Rough figures, taken from calculations and perturbed at random.

For Ag2SO4 (001) on SrMg2As2 (0001), the valence offset (film less substrate) at the approximate r2SCAN+rVV10 with HSE06 band edges level of theory is about -1.4 eV.
The short answer is that the approximate hybrid DFT (HSE06) metastable transition level below conduction band (0/-1) for a defect pair of interstitial H and interstitial O (H(i)–O(i)) in alpha-alumina is about 4.7 eV.
The predicted conduction offset (film less substrate) for Ag3PSe4 (010) on YF3 (101), using approximate r2SCAN+rVV10 with HSE06 band edges, is -3.96 eV.
In this work, the energy relative to the main interface site (in place of Al, in the interior of AlAs) for Sn in place of Al or Ga at the interface of AlAs on GaAs(001) (1.56×10¹⁴ per cm²) at the approximate DFT (r2SCAN) level is about -0.01 eV.
The binding energy (positive if they attract) (Ta_Zr(+1) + v_O(+1) → Ta_Zr–v_O(+2)) for a defect pair of Ta substituting for Zr and an O vacancy (Ta(Zr)–V(O)) in monoclinic zirconia (P2_1/c), according to approximate DFT (r2SCAN), is about -0.17 eV.
The entry for a defect pair of a substitutional Al impurity and a substitutional Bi impurity (Al(Si)–Bi(Si)) in Si (silicon) records the approximate DFT (r2SCAN) lowest energy found relative to the nearest pair (charge 0, 5.45 Å apart) as 0.39 eV.
If you need the binding energy (positive if they attract) (Cl_C(+1) + v_Si(-1) → Cl_C–v_Si(0)) for Cl on C's site next to a vacancy of Si in 4H-SiC (P63mc) (remark: v_Si can rearrange into a lower defect), approximate hybrid DFT (HSE06) gives 6.6 eV.
What does approximate DFT (r2SCAN) give for the segregation energy (from the interior of Ge) of Bi_Ge or Bi_Si at the Si0.5Ge0.5/Ge(001) heterointerface (at a coverage of 0.78 × 10¹⁴ atoms cm⁻²) (remark: the alloy is an ordered stand-in)? -0.1 eV.
